We used a machine-learned model to estimate what the named method would give for every value below; these are not calculations or measurements. Some random noise has been added.

Modelling a substitutional lithium atom complexed with sodium at an interstitial site (Li_{Si}–Na_{i}) in silicon with ML-estimated HSE06 hybrid DFT, one finds that the binding energy of the complex (energy cost of separating the pair) for neutral pair from neutral constituents is 1.8 eV.
The ML-estimated r2SCAN meta-GGA result for the solute segregation energy (energy with the dopant at its preferred interface site less that with it in the semiconductor) of a single O interstitial where CoSi₂ (fluorite type) meets Ge(001) (remark: an idealized interface) is -1.5 eV.
The segregation energy obtained with ML-estimated r2SCAN meta-GGA for an interface between Pt (fcc) and Ge(001) containing a single Cr interstitial (remark: an idealized interface) is about -2.3 eV.
For the H_i defect at the interface between NiSb and SiGe(001) (remark: an idealized interface), the bulk-to-interface transfer energy (dopant energy at the best interface site minus that in the semiconductor) at the ML-estimated r2SCAN meta-GGA level of theory is -1.50 eV.
At the ML-estimated r²SCAN+rVV10 level, the relaxed interfacial work of separation for Cu₃Au(111) on MgO(001) with 0.58 ML of B trapped beneath the film (remark: this method failed a lab check: a work of adhesion's change between two substrates) is 0.8 J/m2.
[ML-estimated r2SCAN meta-GGA] The relaxed separation work for an interface holding 6.7e14 atoms/cm² of S between Ce(001) and Ta₂C(011̄1) (remark: not checked against measurements) is about 1.8 J/m2.
With ML-estimated r2SCAN meta-GGA, the dopant segregation energy (positive if the dopant prefers the semiconductor interior to every interface site) for the Zr interstitial at the interface that Ge(001) forms with ZrGa₂ (remark: an idealized interface) is -4.64 eV.
The relaxed separation work (lower of the values for leaving the impurity on the film or on the substrate) that ML-estimated r²SCAN+rVV10 assigns to In(101) on TiSi-ended Ti₅Si₃(101̄1) with an amount of B equivalent to 0.83 ML between them (remark: this method has passed no lab check, and failed one on pairs that react) is 1.4 J/m2.
ML-estimated r2SCAN meta-GGA | In(101) on BaF₂(111) with a sheet density of 9.1e14 S atoms per cm² between them (remark: not checked against measurements) | relaxed interfacial work of separation | 0.4 J/m2
When Cu(111) on Nb-ended NbB₂(0001) with Cl at a coverage of 2/3 ML trapped beneath the film (remark: this method has passed no lab check, and failed one on pairs that react) is treated with ML-estimated r²SCAN+rVV10, the relaxed film-substrate work of separation is 0.5 J/m2.
We consider one C atom in place of a host Ge atom at the interface of Ge(111) with an overlayer of Au (remark: an idealized interface), for which the ML-estimated r2SCAN meta-GGA interface segregation energy (lowest-energy interface site minus semiconductor bulk site) is 0.09 eV.
